Estimates for ideal, clean interfaces

[ML-predicted r2SCAN+rVV10] HfSi(210)/trigonal GeO₂(101̄1) (remark: this method failed a lab check: work of separation): W_sep = 1.8 J m⁻²
[ML-predicted r2SCAN+rVV10] SrSiO₃(111̄)/tetragonal ZrO₂(100): W_sep = 0.8 J m⁻²
[ML-predicted r2SCAN+rVV10] Cu₃Au(111)/KCl(100) (remark: this method failed a lab check: work of separation): W_sep = 0.4 J m⁻²
[ML-predicted r2SCAN+rVV10] ScN(100)/Ba₃SiO₅(001): W_sep = 0.8 J m⁻²
[ML-predicted r2SCAN+rVV10] Pd(111)/Sr(0001): W_sep = 3.1 J m⁻²
[ML-predicted r2SCAN+rVV10] F-43m ZnTe(110) on Fd-3m La2Zr2O7(110): W_sep = 0.5 J m⁻²
[ML-predicted r2SCAN+rVV10] RuSb₂(010)/BiCuS₂(001): W_sep = 0.4 J m⁻²
[ML-predicted r2SCAN+rVV10] P63/mmc Zr(10-10) on F-43m GaSb(100) (remark: this method failed a lab check: work of separation): W_sep = 3 J m⁻²
[ML-predicted r2SCAN+rVV10] MgAl₂O₄(110)/ThO₂(110): W_sep = 1.5 J m⁻²
[ML-predicted r2SCAN+rVV10] Fe(110)/FeAl₃Si₂(001): W_sep = 3.7 J m⁻²
[ML-predicted r2SCAN+rVV10] hexagonal Co(0001)/K₂Te(111) (remark: this method failed a lab check: work of separation): W_sep = 0.6 J m⁻²
[ML-predicted r2SCAN+rVV10] LaPt₂(100)/Zr(0001): W_sep = 3.6 J m⁻²
[ML-predicted r2SCAN+rVV10] TaSi₂(101̄1)/TaNi₃(010): W_sep = 5.3 J m⁻²
[ML-predicted r2SCAN+rVV10] TaB₂(101̄1)/NbSe₂(0001): W_sep = 1 J m⁻²
[ML-predicted r2SCAN+rVV10] Fd-3m HfW2(111) on P6422 TaSi2(10-10): W_sep = 5 J m⁻²
[ML-predicted r2SCAN+rVV10] Ga₂AsP(001) [zincblende (100)]/CaO(100): W_sep = 0.8 J m⁻²